1. tetragonal Ni2ScB2 (I4/mmm, No. 139): ML-r2SCAN bulk modulus B0 205 GPa
2. orthorhombic PbCl2(101)/orthorhombic GeSe(100): ML-r2SCAN+rVV10 with HSE06 band edges barrier height for holes going from the film to the substrate -2.67 eV
3. hexagonal Nb4FeTe8(0001) surface (P63/mmc, No. 194): ML-RPBE RPBE adsorption energy of O 0.34 eV
4. rhombohedral Sr4Se3S (R3m, No. 160): ML-r2SCAN+rVV10 isotope-pure κph at T = 300 K, averaged over directions (BTE, r2SCAN) 4.1 W/(m·K)
5. CdZnS2 (Pna21): ML-r2SCAN estimated energy gap 2.07 eV
6. AlSb0.3125As0.6875/In0.8125Al0.0625Ga0.125Sb on a (001) In0.625Al0.375Sb substrate: ML-HSE06 + SOC (remark: this method failed a lab check) barrier height for holes going from the first layer to the second layer -0.33 eV
7. LaInO3 (Pnma): ML-r2SCAN hole effective mass 1.52 m₀
8. SrSnO3/Ba0.5Pb0.5Sn0.25Ti0.75O3 on a (001) SrTiO3 substrate: an ML model of a dielectric-dependent hybrid + SOC (remark: this method failed a lab check) barrier height for electrons going from the first layer to the second layer -0.52 eV
9. Al3Sc(111)/BaWO4(101) interface: ML-r2SCAN+rVV10 (remark: this method failed a lab check) ideal work of separation 0.57 J/m2
10. hexagonal TlLi2(0001) surface (P6/mmm, No. 191): ML-RPBE ΔE_ads(OH) at the RPBE level -1.65 eV
11. glassy Hf0.61Ta0.28Ge0.11O2.14: ML-r2SCAN+rVV10 (remark: a learned potential made the glass) density (d) 8.39 g/cm3
12. orthorhombic PdSi(101)/rhombohedral Tl2O(0001) interface: ML-r2SCAN+rVV10 with HSE06 band edges (remark: this method failed a lab check) Schottky barrier height for electrons -0.15 eV